## ordered Ta0.8Nb0.2 [Pmn21]
ML-r2SCAN meta-GGA results
estimated VBM–CBM gap: 0.00 eV

## LiGe2C5N [Imm2]
ML-r2SCAN meta-GGA results
estimated VBM–CBM gap: 0.69 eV

## Hf4GaSbO12 [Cmc21], (001) face
ML-r2SCAN meta-GGA results
ionization energy: 6.93 eV

## amorphous Ta42Cu40Nb18 oxide
ML-r²SCAN+rVV10 results
remark: a learned potential made the glass
energy of formation ΔEf: -2.53 eV atom⁻¹